Learned estimates of DFT results for known or invented materials (not first-principles results):

- Ni(001) on Mg2SiO4(100) (olivine structure): ML-r²SCAN+rVV10 with HSE06 band edges Φ_Bn 3.33 eV
- interface between nickel monoaluminide (110) and zinc oxide (101̄0) (wurtzite type): ML-r²SCAN+rVV10 with HSE06 band edges Φ_Bn -0.05 eV
- interface between osmium(0001) and lithium chloride (001) (rock salt type): ML-r²SCAN+rVV10 with HSE06 band edges Φ_Bn 4.29 eV
- interface between thallium(0001) and lithium tantalate (112̄0) (lithium niobate type): ML-r²SCAN+rVV10 with HSE06 band edges Φ_Bn 0.88 eV